Q: What does ML-r2SCAN+rVV10 give for CsHg2Br5 [P21/m]?
A: The predicted band gap is 2.26 eV.

Task: estimate the ML-r2SCAN+rVV10 result for TeSrMgAsP [Cmc2_1] (for T = 300 K).
Answer: isotopically pure lattice thermal conductivity 2.10 W/m·K